Estimates, from a fitted model

For each compound: ML-estimated C11 [GPa]; ML-estimated heat of formation [eV/atom]
Cr0.9Fe0.1 intermetallic = 343, 0.07
Fe1.79Ni0.21 intermetallic = 196, -0.01
Fe3Sb7 (iron antimonide) = 188, -0.08
WBr4O = 29.9, -1.0
Zn0.7Cd0.3F2 (zinc cadmium fluoride) = 135, -2.6
La2.01Co0.99SbO6 = 229, -2.7
Al1.76Pt2.24 intermetallic = 292, -1.0
Sr3Al2Si3Se12 (Ia-3d) = 68, -1.3
LuO2 (lutetium oxide) = 297, -3.3
Ag0.9Zn0.1 intermetallic = 133, -0.02
Er4As6Ru7 = 256, -0.8
Cd2Ge (cadmium germanide) = 90, 0.01
ordered NiGe0.5Si0.5 (Fm-3m) = 229, -0.38
KInCr4O8 = 252, -2.3
YbGa3 intermetallic = 123, -0.47
YFe6Br3O18 = 131, -1.2
LiTaS3 (lithium tantalum sulfide) = 72, -1.2
Mn0.9Co0.1 intermetallic = 159, -0.08
Ga4Mo intermetallic = 177, -0.19
Ba2Sm4BeSe9 (barium samarium beryllium selenide) = 89, -2.1
CaIF = 66, -3.0
Ta0.94W0.06 intermetallic (Im-3m) = 283, -0.02
Lu2FeGa4Sn2 intermetallic = 144, -0.49
LaRu4 intermetallic = 218, -0.01
Fe3Ga2(SiO4)3 = 287, -2.4
Al0.8Co6.32W0.792Br0.088 (aluminum cobalt tungsten bromide) = 264, -0.10
Ca(LiS)2 = 97, -1.9
Zn0.61Mn0.315Pt0.135Fe1.94O4 = 235, -1.7
NaCoS2 = 130, -0.8
Mn2.43Fe0.47Ca0.114Ba0.006Ga1.98Si3O12 = 277, -2.6
Al8Fe4O (aluminum iron oxide) (I4/mmm) = 239, -0.53
Si3Al5 = 135, -0.03